Rough figures, taken from calculations and perturbed at random

approximate HSE run on o-HfO₂ (No. 29), Sr_Hf-Zr_Hf associate finished: binding energy (positive if they attract) (Sr_Hf(-2) + Zr_Hf(0) → Sr_Hf–Zr_Hf(-2)) = -0.23 eV
approximate HSE run on theta-Al₂O₃ (No. 12), Hᵢ-Hᵢ associate finished: binding energy (positive if they attract) (Fermi level at the conduction band's bottom) = 0.17 eV
approximate HSE run on InGaZnO₄ (No. 10), N_O-Sn_Ga associate, an ordered alloy (remark: the host may rearrange around N_O–Sn_Ga(+3); the host may rearrange around N_O(+2)) finished: binding energy (positive if they attract) (N_O(+2) + Sn_Ga(+1) → N_O–Sn_Ga(+3)) = -1.4 eV
approximate HSE run on wurtzite GaN (No. 186), B_Ga-Zn_Ga associate finished: binding energy (positive if they attract) (Fermi level at the conduction band's bottom) = -0.01 eV
approximate HSE run on zinc-blende ZnS (No. 216), diffusion of interstitial As, charge state -1 finished: migration barrier (in all three dimensions) = 0.6 eV
approximate HSE run on diamond cubic Si (No. 227), S_Si-Oᵢ associate finished: transition level above valence band (+2/+1) = 0.73 eV
approximate r²SCAN run on fluorite-type CoSi₂ (No. 225), Pd–vacancy pair moving on the Co sublattice finished: migration barrier (in all three dimensions) = 2.67 eV
approximate r²SCAN run on zircon-type ZrSiO₄ (No. 141), F–vacancy pair moving on the O sublattice, charge state +3 (remark: The r2SCAN search in 324 sites also met a path whose top is at only about 2.3 eV) finished: migration barrier (in all three dimensions) = 3.01 eV
approximate HSE run on wurtzite AlN (No. 186), diffusion of interstitial Ni, charge state +2, unpaired electrons: 2 finished: migration barrier (within the (0 0 1) plane) = 1.69 eV
approximate HSE run on zinc-blende AlAs (No. 216), Be–vacancy pair moving on the Al sublattice, charge state -4 (remark: The guest and the vacancy have formal charges of one sign, so they may repel, and be kept together only by the definition) finished: migration barrier (in all three dimensions) = 1.82 eV
approximate HSE run on zircon-type HfSiO₄, F_O-Va_Hf associate (remark: v_Hf(-4) may not be converged) finished: binding energy (positive if they attract) (Fermi level at mid-gap) = 3.07 eV
approximate HSE run on periclase (MgO), F_O-Li_Mg associate finished: binding energy (positive if they attract) (Fermi level at the conduction band's bottom) = 0.69 eV